Estimated by a model fitted to DFT

{"formula": "Fm-3m ScAs(100) on Im-3m Na(110)", "xc": "estimated r2SCAN+rVV10", "work of separation W_sep [J/m2]": 0.76}
{"formula": "orthorhombic Cr3C(011) on a cubic YRh2(100) substrate", "xc": "estimated r2SCAN+rVV10", "work of separation W_sep [J/m2]": 4.07}
{"formula": "Fm-3m Rh(111) on R-3 CaSnO3(0001)", "xc": "estimated r2SCAN+rVV10", "remark": "this method failed a lab check: work of separation", "work of separation W_sep [J/m2]": 0.87}
{"formula": "orthorhombic Cd2GeAs4(001) on a cubic In2O3(100) substrate", "xc": "estimated r2SCAN+rVV10", "work of separation W_sep [J/m2]": 1.2}
{"formula": "P63mc AlN(11-20) on R3m MoS2(0001)", "xc": "estimated r2SCAN+rVV10", "work of separation W_sep [J/m2]": 0.44}
{"formula": "rhombohedral PtTe(0001) on a cubic V3Si(100) substrate", "xc": "estimated r2SCAN+rVV10", "work of separation W_sep [J/m2]": 2.2}
{"formula": "I4/mmm PbF4(001) on Cmcm CaSO4(010)", "xc": "estimated r2SCAN+rVV10", "work of separation W_sep [J/m2]": 0.27}
{"formula": "orthorhombic Ti6Ge5(110) on an orthorhombic CrB4(001) substrate", "xc": "estimated r2SCAN+rVV10", "work of separation W_sep [J/m2]": 4.03}
{"formula": "Fm-3m Cu(111) on P-421c Pd4Se(001)", "xc": "estimated r2SCAN+rVV10", "work of separation W_sep [J/m2]": 3.27}
{"formula": "cubic HfMo2(110) on a cubic Na(110) substrate", "xc": "estimated r2SCAN+rVV10", "work of separation W_sep [J/m2]": 1.41}
{"formula": "tetragonal Ba2HfS4(110) on a rhombohedral RbNdO2(10-14) substrate", "xc": "estimated r2SCAN+rVV10", "work of separation W_sep [J/m2]": 0.72}
{"formula": "cubic RuAl(110) on a cubic ZnGa2O4(110) substrate", "xc": "estimated r2SCAN+rVV10", "remark": "this method failed a lab check: work of separation", "work of separation W_sep [J/m2]": 1.75}
{"formula": "Im-3m Ir3Ge7(100) on F-43m AlSb(100)", "xc": "estimated r2SCAN+rVV10", "remark": "this method failed a lab check: work of separation", "work of separation W_sep [J/m2]": 1.78}
{"formula": "cubic ZnSe(100) on a cubic CeO2(110) substrate", "xc": "estimated r2SCAN+rVV10", "work of separation W_sep [J/m2]": 1.15}
{"formula": "hexagonal Zr(10-10) on a cubic FeSi(100) substrate", "xc": "estimated r2SCAN+rVV10", "remark": "this method failed a lab check: work of separation", "work of separation W_sep [J/m2]": 4.48}
{"formula": "tetragonal CuInSe2(101) on an orthorhombic AlO2H(100) substrate", "xc": "estimated r2SCAN+rVV10", "work of separation W_sep [J/m2]": 0.24}